Estimates only: a machine-learned model predicted what each named method would give, and no value below is a calculation or measurement. Some random noise has been added.

Entry for C at a site normally held by F paired with a single F interstitial at nearest-neighbour distance in fluorite CaF2: ML-predicted HSE06 binding energy (separated minus paired, all defects neutral) = about 3.4 eV.
Modelling the Ag(001)/rock salt-type SrO(001) interface after the addition of Mn impurities at 9.1e14 cm⁻² (remark: not checked against measurements) with ML-predicted r2SCAN, one finds that the separation energy per unit area (after relaxation, impurity kept on the side that minimizes the energy) is about 1.7 J/m².
For a vacancy with three Al and one N on neighbouring lattice sites in silicon, the ML-predicted HSE06 vacancy-dopant cluster binding energy (amount by which the neutral cluster lies below all its isolated neutral parts) is 5.3 eV.
The entry for a complex of N on the S sublattice and one H atom adsorbed on the sheet at nearest-neighbour separation in monolayer MoS2 records the ML-predicted HSE06 pair dissociation energy (energy needed to split the neutral pair into isolated neutral defects) as 3.5 eV.
As for a single S interstitial directly beside interstitial vanadium in hafnon, HfSiO4, the binding energy (drop in energy from two distant neutral defects to one neutral pair) with ML-predicted HSE06 comes out at 4.65 eV.
With the ML-predicted HSE06 functional, the binding energy for wurtzite GaN with vanadium substituting for Ga sitting right next to the F_N substitutional defect (remark: all defects neutral) works out to 0.1 eV.
Our ML-predicted r2SCAN estimate of the segregation energy (dopant energy at the best interface site minus that inside the semiconductor) for substitutional Se at the interface of Si(001) with an overlayer of Ta2Ni (remark: an idealized interface) is -1.7 eV.
Entry for one Cd atom in place of a host Al atom adjacent to Mo at a site normally held by La in rhombohedral LaAlO3: ML-predicted HSE06 pair dissociation energy (energy needed to split the neutral pair into isolated neutral defects) = about 1.5 eV.
The neutral-interstitial binding energy obtained with ML-predicted HSE06 for the P4V cluster in Ge (Fd-3m) after capturing an extra B atom between lattice sites is 2.8 eV.
Note that the ML-predicted r2SCAN segregation energy (energy change on moving the dopant from inside the semiconductor to its most stable interface site) for VRh on Ge(001) with a substitutional S atom at the interface (remark: an idealized interface) is -1.90 eV.
In the case of the H interstitial at the buried interface of TiGe2-covered Si(111) (remark: an idealized interface), the bulk-to-interface transfer energy (dopant energy at the best interface site minus that in the semiconductor) from ML-predicted r2SCAN is -1.39 eV.
In this work, the pairwise binding energy for the Zn interstitial paired with the B_i defect at nearest-neighbour distance in Ge (remark: all defects neutral) at the ML-predicted HSE06 level is 2.07 eV.
The best-site segregation energy (interface minus semiconductor interior) that ML-predicted r2SCAN assigns to the Ti2Cu3 (relaxed from COD 1525232)/Si(001) interface with substitutional Al on the Si site (remark: an idealized interface) is about -1.48 eV.
The ML-predicted HSE06 total neutral-cluster binding energy for the Al2SnV cluster in Ge (Fd-3m) is 1.8 eV.
Note on the nearest-neighbour configuration of one Cl atom in an interstitial position and one Sb atom in place of a host Zn atom in ZnS (F-43m): defect-pair binding energy (all species neutral, positive for attraction) with ML-predicted HSE06 is 3.9 eV.
ML-predicted HSE06 neutral complex binding energy for the 1NN complex of Ti substituting for Si with one Zn atom in place of a host Si atom in silicon: about 0.6 eV.
Using ML-predicted HSE06, we find that the defect-pair binding energy (all species neutral, positive for attraction) for Ag substituting for Ge paired with one Ta atom in an interstitial position at nearest-neighbour distance in SiGe (F-43m) is 2.16 eV.
